Sr16Mn7CdTe24 [P-1, no. 2] was studied in ML-r²SCAN+rVV10 and HSE06, where its high-frequency dielectric constant ε_∞ equals 5.96.
NZP-type CaHf4(PO4)6 was studied in ML-HSE06 hybrid DFT, where its high-frequency dielectric constant ε_∞ equals 2.69.
Within ML-r²SCAN and r²SCAN+rVV10, HfGe3S8 [R-3m] is found to have a high-frequency dielectric constant ε_∞ of 7.78.
In(SH)2·H2S [P31c, no. 159] was studied in ML-r2SCAN meta-GGA, where its high-frequency dielectric constant ε_∞ equals 3.86.
Within ML-r²SCAN+U and PBEsol+U, Mg3Mn2O7 [I4/mmm, no. 139] is found to have a high-frequency dielectric constant ε_∞ of 6.74.
hexagonal Cs2NaGaF6 was studied in ML-r2SCAN meta-GGA, where its high-frequency dielectric constant ε_∞ equals 2.20.
Ca3BiP [P3m1] was studied in ML-r2SCAN meta-GGA, where its high-frequency dielectric constant ε_∞ equals 8.5.
Within ML-HSE06 hybrid DFT, AuGe2BO6 [C2, no. 5] is found to have a high-frequency dielectric constant ε_∞ of 3.08.
Na2Ni2PtO6 [C2/m] was studied in ML-HSE06 hybrid DFT, where its high-frequency dielectric constant ε_∞ equals 5.12.
CaBe4CN2 [Amm2, no. 38] was studied in ML-HSE06 hybrid DFT, where its high-frequency dielectric constant ε_∞ equals 5.36.
BaSrSnPdO6 [Pnma] was studied in ML-HSE06 hybrid DFT, where its high-frequency dielectric constant ε_∞ equals 5.93.
Within ML-r2SCAN meta-GGA, La3In2N5 [P21/c] is found to have an optical dielectric constant calculated with r2SCAN of 8.0.
RhC6N6H3 [P-31m, no. 162] was studied in ML-r2SCAN meta-GGA, where its optical dielectric constant calculated with r2SCAN equals 2.70.
Cs2CaMgF6 [P4/mcc, no. 124] was studied in ML-r2SCAN meta-GGA, where its optical dielectric constant calculated with r2SCAN equals 2.27.
Ba5Ir2O10 [C2221] was studied in ML-HSE06 hybrid DFT, where its high-frequency dielectric constant ε_∞ equals 5.26.
Within ML-HSE06 hybrid DFT, Sr3Ti2Sn3O10 [P4/ncc] is found to have a high-frequency dielectric constant ε_∞ of 4.91.